Estimates from a network trained on simulations for possibly hypothetical materials (not calculations):

PbLaAgSe3 (Cmcm) by ML-r2SCAN and r2SCAN+rVV10 → low-frequency dielectric constant 41.0
PbSe (Fm-3m), Sm on Pb's site by ML-DFT-HSE06 (remark: further charges may be stable; 4f levels left out) → acceptor ionization energy (0/−) 1.03 eV
Si₀.₈₇₅Ge₀.₁₂₅–Al₀.₉₃₇₅Ga₀.₀₆₂₅As heterointerface, (001) orientation, at the in-plane lattice constant of Si₀.₇₅Ge₀.₂₅ by ML-HSE06+SOC (remark: this method failed a lab check) → barrier height for holes going from the first layer to the second layer 0.20 eV
La6BiAs2Ge3 (C2/m) by ML-r2SCAN+rVV10 → intraband plasma frequency 1.98 eV